CsBSe3 [Cc]; ML-HSE06 hybrid DFT; estimated bandgap energy: 2.64 eV
RbUI6 [R-3]; ML-HSE06 hybrid DFT; estimated bandgap energy: 1.81 eV
C6Hg8Cl4N4Pd [Imm2]; ML-HSE06 hybrid DFT; estimated bandgap energy: 1.89 eV
Na2CeCu2Se4 [C2/m]; ML-HSE06 hybrid DFT; estimated bandgap energy: 1.01 eV
FeAsO3 [P21/c]; ML-HSE06 hybrid DFT; estimated bandgap energy: 3.49 eV
Ba7Ni16In4Pt4VO40 [P1]; ML-HSE06 hybrid DFT; estimated bandgap energy: 1.94 eV
K2LiGa3F12 [R-3m]; ML-HSE06 hybrid DFT; estimated bandgap energy: 8.00 eV
K2Pd3S4 [Fddd]; ML-HSE06 with spin-orbit coupling; estimated bandgap energy: 2.09 eV
Dy2Hf9SnTe3 [Aem2]; ML-HSE06 hybrid DFT (remark: 4f levels left out); estimated bandgap energy: 0.00 eV
Ba3MoOSe4 [Cm]; ML-HSE06 hybrid DFT; estimated bandgap energy: 1.18 eV
Sr6SnIr2O12 [C2/m]; ML-HSE06 hybrid DFT; estimated bandgap energy: 0.74 eV
ZnBe2Si3N6 [C2]; ML-HSE06 hybrid DFT; estimated bandgap energy: 5.18 eV
CH5N5O [Fdd2]; ML-DD-RSH-CAM with spin-orbit coupling; estimated bandgap energy: 8.02 eV
NaCuSi6As6 [P2/m]; ML-DD-r2SCANH with spin-orbit coupling; estimated bandgap energy: 1.68 eV
KBeMnSe3 [Cmcm]; ML-HSE06 hybrid DFT; estimated bandgap energy: 0.00 eV
ZnZrTeO6 [Cmc21]; ML-HSE06 hybrid DFT; estimated bandgap energy: 3.90 eV
Ba2CaSi4B2S14 [I-42m]; ML-HSE06 hybrid DFT; estimated bandgap energy: 3.96 eV
Mg3Ti2MnN5Cl [Cm]; ML-HSE06 hybrid DFT; estimated bandgap energy: 1.32 eV
K21Rb7Sn8Se2O36 [P21/c]; ML-HSE06 hybrid DFT; estimated bandgap energy: 3.46 eV
CaTa10SiO19 [P63]; ML-HSE06 hybrid DFT; estimated bandgap energy: 1.29 eV
Zn2Ni11O13 [Immm]; ML-HSE06 hybrid DFT; estimated bandgap energy: 4.01 eV
Ni5Cr2O8 [P-1]; ML-HSE06 hybrid DFT; estimated bandgap energy: 4.10 eV
YZnRuH6 [F-43m]; ML-HSE06 hybrid DFT; estimated bandgap energy: 0.00 eV
BaLu3TeF15 [Fdd2]; ML-HSE06 hybrid DFT; estimated bandgap energy: 6.95 eV
Zr20As3O15 [P312]; ML-HSE06 hybrid DFT; estimated bandgap energy: 0.00 eV
PbBe2SiN4 [Pmn21]; ML-HSE06 hybrid DFT; estimated bandgap energy: 2.57 eV
SrCaZnF6 [P-31c]; ML-HSE06 hybrid DFT; estimated bandgap energy: 7.81 eV
MgZn4S5 [P3m1]; ML-DD-r2SCANH with spin-orbit coupling; estimated bandgap energy: 4.09 eV
YZr3P2O3N [P2/c]; ML-HSE06 hybrid DFT; estimated bandgap energy: 0.73 eV
Sn2GeO4 [Cmce]; ML-HSEsol; estimated bandgap energy: 2.24 eV
SrYbErPtO5 [R-3m]; ML-HSE06 hybrid DFT (remark: 4f levels left out); estimated bandgap energy: 2.70 eV
Fe2AlVO6 [R3]; ML-GW (G0W0@r2SCAN); estimated bandgap energy: 1.17 eV